ML-r2SCAN+rVV10 and r2SCAN gives hexagonal cesium telluride Cs2Te2 in No. 189 a C33 of 19 GPa. ML-r2SCAN+U gives hexagonal zirconium titanium oxide ZrTi2O5 in No. 173 a C33 of 295 GPa.